Surrogate-model predictions

{"formula": "Sr2Nb2O7 (010)/Cu2S (101) interface", "xc": "ML-r2SCAN+rVV10", "work of separation W_sep [J/m2]": 0.49}
{"formula": "P6/mmm YSi2(11-20) on Fm-3m Pt(111)", "xc": "ML-r2SCAN+rVV10", "work of separation W_sep [J/m2]": 3.93}
{"formula": "NbSi2 (10-10)/LaMg (100) interface", "xc": "ML-r2SCAN+rVV10", "work of separation W_sep [J/m2]": 3.24}
{"formula": "Pt2Ge (10-10)/Ti9Se2 (010) interface", "xc": "ML-r2SCAN+rVV10", "work of separation W_sep [J/m2]": 3.24}
{"formula": "P4/mbm V3B2(100) on Pm-3m Ti3AlN(110)", "xc": "ML-r2SCAN+rVV10", "work of separation W_sep [J/m2]": 5.02}
{"formula": "TiAl(101) on Ni2Si(100) (Co2Si structure)", "xc": "ML-r2SCAN+rVV10", "remark": "this method has passed no lab check, and failed one on pairs that react", "work of separation W_sep [J/m2]": 3.71}
{"formula": "YPd3 (100)/cubic ZnS (110) interface", "xc": "ML-r2SCAN+rVV10", "remark": "this method failed a lab check: work of separation", "work of separation W_sep [J/m2]": 1.51}
{"formula": "Cmcm NbB(010) on I4/mmm Ba2ZrO4(001)", "xc": "ML-r2SCAN+rVV10", "remark": "this method failed a lab check: work of separation", "work of separation W_sep [J/m2]": 1.06}
{"formula": "Cd (0001) coating on MgB2 (10−11)", "xc": "ML-r2SCAN+rVV10", "remark": "this method has passed no lab check, and failed one on pairs that react", "work of separation W_sep [J/m2]": 1.22}
{"formula": "Cmcm YSi(010) on I4/mmm ZrH2(101)", "xc": "ML-r2SCAN+rVV10", "work of separation W_sep [J/m2]": 1.54}
{"formula": "P63/mmc MnAs(10-10) on I4/m Hf5Te4(110)", "xc": "ML-r2SCAN+rVV10", "work of separation W_sep [J/m2]": 0.98}
{"formula": "CuAl2 (110)/RuAl2 (001) interface", "xc": "ML-r2SCAN+rVV10", "remark": "this method failed a lab check: work of separation", "work of separation W_sep [J/m2]": 3.02}
{"formula": "YGe3 (001)/β-W (111) interface", "xc": "ML-r2SCAN+rVV10", "work of separation W_sep [J/m2]": 4.09}
{"formula": "Mo5Ge3 (110)/V2AlC (0001) interface", "xc": "ML-r2SCAN+rVV10", "work of separation W_sep [J/m2]": 4.83}
{"formula": "LaMg3 (110)/CdP2 (100) interface", "xc": "ML-r2SCAN+rVV10", "remark": "this method failed a lab check: work of separation", "work of separation W_sep [J/m2]": 1.34}
{"formula": "Tl (0001)/As2Te3 (001) interface", "xc": "ML-r2SCAN+rVV10", "remark": "this method failed a lab check: work of separation", "work of separation W_sep [J/m2]": 0.54}
{"formula": "monoclinic HfZrO4 (001) [ferroelectric hafnia (100)]/NaI (100) interface", "xc": "ML-r2SCAN+rVV10", "work of separation W_sep [J/m2]": 0.39}
{"formula": "Pd (100)/Bi2O3 (010) interface", "xc": "ML-r2SCAN+rVV10", "remark": "this method failed a lab check: work of separation", "work of separation W_sep [J/m2]": 0.99}
{"formula": "InN (0001)A/KPrO2 (0001) interface", "xc": "ML-r2SCAN+rVV10", "work of separation W_sep [J/m2]": 0.93}
{"formula": "W2B (101)/K2Pt (110) interface", "xc": "ML-r2SCAN+rVV10", "remark": "this method failed a lab check: work of separation", "work of separation W_sep [J/m2]": 1.91}
{"formula": "Os (0001)/Hf2Si (001) interface", "xc": "ML-r2SCAN+rVV10", "work of separation W_sep [J/m2]": 5.21}
{"formula": "Zr5Ge3 (10-10)/fcc Co (100) interface", "xc": "ML-r2SCAN+rVV10", "work of separation W_sep [J/m2]": 4.04}
{"formula": "NbGa3 (001)/Y3Ge5 (011) interface", "xc": "ML-r2SCAN+rVV10", "work of separation W_sep [J/m2]": 2.16}
{"formula": "TaN (10-10) [P-6m2]/RhTe (10-11) interface", "xc": "ML-r2SCAN+rVV10", "work of separation W_sep [J/m2]": 1.38}
{"formula": "YGa2 (10-11)/Li2Te (111) interface", "xc": "ML-r2SCAN+rVV10", "remark": "this method failed a lab check: work of separation", "work of separation W_sep [J/m2]": 0.73}
{"formula": "Al (111) coating on TiB (210)", "xc": "ML-r2SCAN+rVV10", "remark": "this method has passed no lab check, and failed one on pairs that react", "work of separation W_sep [J/m2]": 3.43}
{"formula": "NbAs (103)/Sr2PdO3 (101) interface", "xc": "ML-r2SCAN+rVV10", "remark": "this method failed a lab check: work of separation", "work of separation W_sep [J/m2]": 0.8}
{"formula": "ZrSi (001)/CoPt (001) interface", "xc": "ML-r2SCAN+rVV10", "work of separation W_sep [J/m2]": 4.29}
{"formula": "Cr3C2 (001)/LaRu2 (100) interface", "xc": "ML-r2SCAN+rVV10", "work of separation W_sep [J/m2]": 4.05}
{"formula": "CoSn2 (101)/tetragonal YSi2 (103) interface", "xc": "ML-r2SCAN+rVV10", "work of separation W_sep [J/m2]": 1.34}
{"formula": "AgInS2 (110)/ZrOS (110) interface", "xc": "ML-r2SCAN+rVV10", "work of separation W_sep [J/m2]": 1.16}
{"formula": "W2C (010)/NbC (100) interface", "xc": "ML-r2SCAN+rVV10", "work of separation W_sep [J/m2]": 3.4}